Values estimated by a neural network for materials that may not exist

Fe83Ta13B4 metallic glass by ML-DFT-r2SCAN (remark: a learned potential made the glass) -> dens. 9.37 g/cm^3
amorphous Ge46Te16Se38 by ML-r²SCAN+rVV10 (remark: a learned potential made the glass) -> dens. 4.95 g/cm^3